Estimates for ideal, clean interfaces

a rhombohedral Ba3P2O8 (0001)/orthorhombic NdBO3 (100) stack was studied in ML-r²SCAN+rVV10, where its work of separation W_sep equals 0.7 J m⁻².
Within ML-r²SCAN+rVV10, a hexagonal CrSb (10-10)/cubic NaCl (100) stack (remark: this method failed a lab check: work of separation) is found to have a work of separation W_sep of 0.2 J m⁻².
Within ML-r²SCAN+rVV10, a cubic TiRe (111)/tetragonal MoSi2 (001) stack is found to have a work of separation W_sep of 5.4 J m⁻².
a cubic BaNbO3 (110)/hexagonal NiSb (10-11) stack was studied in ML-r²SCAN+rVV10, where its work of separation W_sep equals 1.2 J m⁻².
Within ML-r²SCAN+rVV10, P63mc BeO(10-10) on P63/m LaBr3(11-20) is found to have a work of separation W_sep of 0.2 J m⁻².
an orthorhombic BaPdS2 (010)/hexagonal InN (10-10) stack was studied in ML-r²SCAN+rVV10, where its work of separation W_sep equals 1.5 J m⁻².
Within ML-r²SCAN+rVV10, a hexagonal Hf5Si3 (10-11)/tetragonal CuAl2 (101) stack is found to have a work of separation W_sep of 3.6 J m⁻².
Within ML-r²SCAN+rVV10, La(001) on Li3PO4(110) (lithiophosphate structure) (remark: this method failed a lab check: a work of adhesion's change between two substrates) is found to have a work of separation W_sep of 0.5 J m⁻².
a tetragonal MnPd (001)/orthorhombic SrHfO3 (010) stack was studied in ML-r²SCAN+rVV10 (remark: this method failed a lab check: work of separation), where its work of separation W_sep equals 1.7 J m⁻².
I4/mmm SnF4(001) on I-42d CdSiAs2(101) was studied in ML-r²SCAN+rVV10, where its work of separation W_sep equals 0.4 J m⁻².
P63/mmc Cr2AlC(0001) on Fd-3m ZnCr2O4(111) was studied in ML-r²SCAN+rVV10 (remark: this method failed a lab check: work of separation), where its work of separation W_sep equals 2.5 J m⁻².
R-3m Bi2Te2Se(0001) on R-3m Ca2PI(0001) was studied in ML-r²SCAN+rVV10, where its work of separation W_sep equals 0.2 J m⁻².